At the ML-r2SCAN+U level, Gd1 O27 V9 Y2 in C2/c, monoclinic shows an estimated band gap of 3.10 eV.